Estimated by a model fitted to DFT

Crystal  Method  Remark  Work of separation [J/m²]
Hf(0001) covered by Ho(10-10)  surrogate r²SCAN+rVV10  -  3.03
InGaSb2(001) [zincblende (100)] covered by PbTe(100)  surrogate r²SCAN+rVV10  -  0.7
Cu2ZnGeTe4(100) covered by Fe(110)  surrogate r²SCAN+rVV10  this method failed a lab check: work of separation  1.96
Fm-3m Ca(110) on P21/c Ag2SiS3(001)  surrogate r²SCAN+rVV10  this method failed a lab check: work of separation  1.9
TiTc(100) covered by Cr(110)  surrogate r²SCAN+rVV10  -  4.97
TiB(101) covered by V(110)  surrogate r²SCAN+rVV10  -  5.17
Bi2OS2(001) covered by PaOBr3(10-1)  surrogate r²SCAN+rVV10  -  0.25
Gd3BiO3(100) covered by BaO(100)  surrogate r²SCAN+rVV10  -  0.99
HfSe3(101) covered by ZrB12(100)  surrogate r²SCAN+rVV10  this method failed a lab check: work of separation  1.3
I4/mmm TiGa3(101) on F-43m AlSb(110)  surrogate r²SCAN+rVV10  this method failed a lab check: work of separation  1.53
P4/mmm NbIr(101) on P4/nmm PaAs2(001)  surrogate r²SCAN+rVV10  -  2.81
Ge(100) covered by V3B2(201)  surrogate r²SCAN+rVV10  this method failed a lab check: work of separation  2.89
ZrAl3(001) covered by NbSe2(0001)  surrogate r²SCAN+rVV10  -  1.42
BaMg2Sb2(0001) covered by cubic CdSe(110)  surrogate r²SCAN+rVV10  -  0.7
YCo5(10-10) covered by CuAu(001)  surrogate r²SCAN+rVV10  -  3.77
Pb2ZrTiO6(110) [perovskite (100)] covered by SrPd2(110)  surrogate r²SCAN+rVV10  this method failed a lab check: work of separation  1.43
MgCu2(111) covered by Ho(0001)  surrogate r²SCAN+rVV10  -  3.16
interface between Rh(001) and SiO2(111) (α-cristobalite type)  surrogate r²SCAN+rVV10  this method failed a lab check: a work of adhesion's change between two substrates  1.03
ErSb(100) covered by WC(10-10)  surrogate r²SCAN+rVV10  -  2.07
rhombohedral Al2O3(0001) covered by BaMg2Bi2(0001)  surrogate r²SCAN+rVV10  -  2.11
Pa-3 PdAs2(111) on Pnma BaBr2(001)  surrogate r²SCAN+rVV10  this method failed a lab check: work of separation  0.56
hexagonal CdSe(11-20) covered by MgTe(10-10)  surrogate r²SCAN+rVV10  -  0.43
WC(10-10) covered by Co2AlSi2(11-20)  surrogate r²SCAN+rVV10  -  3.85
Cr3C2(001) covered by Pr(0001)  surrogate r²SCAN+rVV10  -  3.29
As2S3(010) covered by Li2Se(110)  surrogate r²SCAN+rVV10  -  0.42
interface between Bi(0001) and rutile-type SnO2(101)  surrogate r²SCAN+rVV10  this method failed a lab check: a work of adhesion's change between two substrates  0.68
InBi(001) covered by ThN(111)  surrogate r²SCAN+rVV10  -  1.79
Fm-3m ThP(100) on Pmmn Cu3Ge(001)  surrogate r²SCAN+rVV10  -  2.16
Fm-3m Th(100) on Fm-3m Co2MnGa(100)  surrogate r²SCAN+rVV10  -  3.78
interface between V(110) and Sr-terminated orthorhombic perovskite-type SrHfO3(101)  surrogate r²SCAN+rVV10  this method failed a lab check: a work of adhesion's change between two substrates  1.73
In(101) covered by Nb4AlC3(0001)  surrogate r²SCAN+rVV10  -  3.16
HgCdTe2(001) [zincblende (100)] covered by AgScO2(01-12)  surrogate r²SCAN+rVV10  -  0.47